Machine-learning estimates, not calculations

P21/c Co2Al9(101) on P63mc GaN(0001)A by surrogate r2SCAN+rVV10 (remark: this method failed a lab check: work of separation) → work of separation 3.5 J/m²
hexagonal LiO(0001) covered by trigonal ZrS2(0001) by surrogate r2SCAN+rVV10 → work of separation 0.6 J/m²
Ru(0001) on a Ti-terminated Ti2SC(0001) (211 MAX type) substrate by surrogate r2SCAN+rVV10 (remark: this method has passed no lab check, and failed one on pairs that react) → work of separation 5.3 J/m²
orthorhombic BaPdS2(110) covered by hexagonal AgCoO2(10-10) by surrogate r2SCAN+rVV10 → work of separation 0.8 J/m²
Pm-3m HoTl(110) on Pmc21 AlGaN2(110) [wurtzite (10-10)] by surrogate r2SCAN+rVV10 (remark: this method failed a lab check: work of separation) → work of separation 2.4 J/m²
Y(0001) on a TaSi2(10−11) (C40 type) substrate by surrogate r2SCAN+rVV10 (remark: this method has passed no lab check, and failed one on pairs that react) → work of separation 3.1 J/m²
Pm-3m ThRh3(100) on Pnma NiSi(111) by surrogate r2SCAN+rVV10 → work of separation 5.2 J/m²
cubic ScPt3(100) covered by tetragonal CoPt(001) by surrogate r2SCAN+rVV10 → work of separation 4 J/m²
rhombohedral RbDyS2(10-11) covered by orthorhombic Nb2C(100) by surrogate r2SCAN+rVV10 (remark: this method failed a lab check: work of separation) → work of separation 1.7 J/m²
hexagonal LaZn5(0001) covered by D8m W5Si3(110) by surrogate r2SCAN+rVV10 → work of separation 3.5 J/m²
cubic NaCl(100) covered by tetragonal InGaAs2(100) [zincblende (110)] by surrogate r2SCAN+rVV10 → work of separation 0.3 J/m²
Rh(111) on TiAl-ended Ti3AlC(111) (antiperovskite structure) by surrogate r2SCAN+rVV10 (remark: this method has passed no lab check, and failed one on pairs that react) → work of separation 5.8 J/m²
L12 TmIn3(110) covered by cubic YMg(111) by surrogate r2SCAN+rVV10 → work of separation 2.3 J/m²
hexagonal Mg(0001) covered by monoclinic Cu6Sn5(110) by surrogate r2SCAN+rVV10 → work of separation 1.6 J/m²
orthorhombic Sr2PdO3(001) covered by cubic AlAs(110) by surrogate r2SCAN+rVV10 → work of separation 0.9 J/m²
hexagonal WS2(0001) covered by trigonal SrZn2P2(0001) by surrogate r2SCAN+rVV10 → work of separation 0.4 J/m²
Ce(001) on a MgO(110) (rock salt type) substrate by surrogate r2SCAN+rVV10 (remark: this method failed a lab check: a work of adhesion's change between two substrates) → work of separation 2.2 J/m²
cubic ScSe(100) covered by hexagonal TaB2(10-12) by surrogate r2SCAN+rVV10 → work of separation 2 J/m²
monoclinic Ca3V2O8(100) covered by body-centered cubic Nb(110) by surrogate r2SCAN+rVV10 (remark: this method failed a lab check: work of separation) → work of separation 1.7 J/m²
F-43m TiPtGe(110) on Fm-3m Rb2Se(110) by surrogate r2SCAN+rVV10 → work of separation 1.1 J/m²
A15 Nb3Au(100) covered by cubic BaNbO3(100) by surrogate r2SCAN+rVV10 → work of separation 2.6 J/m²
orthorhombic Ca2Ge(001) covered by γ-Ni(100) by surrogate r2SCAN+rVV10 (remark: this method failed a lab check: work of separation) → work of separation 2.5 J/m²
monoclinic BiO2(100) covered by loellingite FeAs2(010) by surrogate r2SCAN+rVV10 → work of separation 1.5 J/m²
hexagonal SrAg5(0001) covered by MgCu2-type ScNi2(111) by surrogate r2SCAN+rVV10 → work of separation 2.7 J/m²
Pnma Nb2C(011) on I-42d MgGeP2(001) by surrogate r2SCAN+rVV10 (remark: this method failed a lab check: work of separation) → work of separation 2.6 J/m²
Fm-3m Cu(110) on Fm-3m HfB12(100) by surrogate r2SCAN+rVV10 → work of separation 3.3 J/m²
bcc Cr(100) covered by trigonal ZrTe2(0001) by surrogate r2SCAN+rVV10 → work of separation 1 J/m²
cubic AuZn(100) covered by cubic Ca(100) by surrogate r2SCAN+rVV10 → work of separation 2.6 J/m²
hexagonal Be(10-11) covered by hexagonal YSi2(11-20) by surrogate r2SCAN+rVV10 → work of separation 1.8 J/m²
face-centered cubic Pb(111) covered by orthorhombic YGe3(001) by surrogate r2SCAN+rVV10 → work of separation 1.1 J/m²
orthorhombic Sr3P4(100) covered by cubic SrHg(100) by surrogate r2SCAN+rVV10 (remark: this method failed a lab check: work of separation) → work of separation 1.6 J/m²
hexagonal Ta4AlC3(0001) covered by β-Co(110) by surrogate r2SCAN+rVV10 → work of separation 4.7 J/m²